Output of a DFT surrogate (not simulated directly).

Ca4CoO6 (R-3m) was studied in ML-r2SCAN, where its K0 equals 127 GPa.

Within ML-r2SCAN, orthorhombic Ba3Ag9In2 (Immm) is found to have a K0 of 48.1 GPa.